Estimates, from a fitted model

# ML-estimated enthalpy of formation [eV atom⁻¹]
Ta2FePd = -0.22
KS2 = -0.80
NdSiB = -0.73
LiSrN (#62) = -0.60
Cs3RbSn6W4O20 = -1.99
Sb4Au = -0.01
OsAl3 = -0.48
La2Fe3P2O12 = -2.70
CuSb = -0.03
Y3Fe5S12 = -1.23
Ir2O = -0.07
V2S5 = -0.83
ZrNb2 = -0.05
In6Ag9As5Se15 = -0.33
Si5Ir3 = -0.61
K2PdO3 = -1.17